Estimated by a model fitted to DFT

{"compound": "fcc Cu(100) covered by rhombohedral LiPb(11-20)", "method": "ML-estimated r2SCAN+rVV10", "separation work [J/m^2]": 1.9}
{"compound": "tetragonal PbTiO3(100) covered by cubic ZrN(100)", "method": "ML-estimated r2SCAN+rVV10", "remark": "this method failed a lab check: work of separation", "separation work [J/m^2]": 1.9}
{"compound": "rhombohedral RbSmS2(10-11) covered by orthorhombic AlGaN2(110) [wurtzite (10-10)]", "method": "ML-estimated r2SCAN+rVV10", "separation work [J/m^2]": 0.8}
{"compound": "Pnma NiSi(011) on Pnna GeAsSe(001)", "method": "ML-estimated r2SCAN+rVV10", "remark": "this method failed a lab check: work of separation", "separation work [J/m^2]": 0.5}
{"compound": "cubic ScSb(100) covered by hexagonal Cr2AlC(10-10)", "method": "ML-estimated r2SCAN+rVV10", "separation work [J/m^2]": 1.2}
{"compound": "tetragonal Sr2TiO4(001) covered by hexagonal TaB2(0001)", "method": "ML-estimated r2SCAN+rVV10", "remark": "this method failed a lab check: work of separation", "separation work [J/m^2]": 1.4}
{"compound": "Pm-3m CoAl(110) on Pnma SrZrO3(001)", "method": "ML-estimated r2SCAN+rVV10", "remark": "this method failed a lab check: work of separation", "separation work [J/m^2]": 1.6}
{"compound": "cubic ScNiBi(110) covered by cubic LaTe(100)", "method": "ML-estimated r2SCAN+rVV10", "remark": "this method failed a lab check: work of separation", "separation work [J/m^2]": 1.2}